Approximate values from a learned model for real and hypothetical materials

According to ML-r2SCAN+rVV10 with HSE06 band edges, Zn on Te's site in Mg2ZnTe3 (Cc) (in the growth that favours it most) (remark: further charges may be stable) has a formation energy with Fermi level in mid gap of 3.02 eV.